Machine-learning estimates, not calculations

formula  symmetry  system  theory  remark  energy of the +2/0 transition above the valence band top [eV]
α-quartz SiO2  P3221  Sb_Si substitution paired with interstitial potassium  ML-estimated HSE06  shallow levels aren't counted  3.42